Estimates, from a fitted model

# ML-estimated thermal conductivity [W/(m K)]; ML-estimated bulk modulus [GPa]
CdSn$_{3}$N$_{2}$F$_{8}$ = 1.37, 56
Al$_{0.52}$B$_{0.48}$N = 42.9, 251
Sb2SeClF11 = 0.95, 13.7
Sr(HO)$_{2}$ = 8.1, 31.8
CsEuFe3.75Mn0.25As4 = 1.98, 47.5
Ca5Ga2Sb6 = 1.38, 43.9
MnFe4Se8 = 2.05, 49.5
Ni$_{3}$Sb$_{4}$Te$_{3}$ = 19.9, 77